Estimated by a model fitted to DFT

surrogate r2SCAN+rVV10 predicts that rhombohedral KSmS2(0001) with a cubic CaSe(100) overlayer has a work of interfacial separation of 0.19 J/m².
surrogate r2SCAN+rVV10 predicts that rhombohedral InBO3(10-14) with an orthorhombic SrSi6N8(010) overlayer has a work of interfacial separation of 2.45 J/m².
surrogate r2SCAN+rVV10 predicts that trigonal BaSb2O6(10-12) with a hexagonal Nb2GaC(0001) overlayer (remark: this method failed a lab check: work of separation) has a work of interfacial separation of 3.28 J/m².
surrogate r2SCAN+rVV10 gives Cmcm V2B3(111) on P4/nmm AgLaOS(001) (remark: this method failed a lab check: work of separation) a work of interfacial separation of 1.81 J/m².
surrogate r2SCAN+rVV10 predicts that hexagonal AlB2(10-11) with a hexagonal Hf(0001) overlayer has a work of interfacial separation of 4.46 J/m².
surrogate r2SCAN+rVV10 predicts that Cmcm Pd3S(111) on P6/mmm La10Si8O3(10-10) has a work of interfacial separation of 3.31 J/m².
surrogate r2SCAN+rVV10 predicts that rutile-type RuO2(110) with a cubic TiC(100) overlayer has a work of interfacial separation of 3.06 J/m².
surrogate r2SCAN+rVV10 gives Fm-3m CaS(100) on R-3m KDyS2(0001) a work of interfacial separation of 0.22 J/m².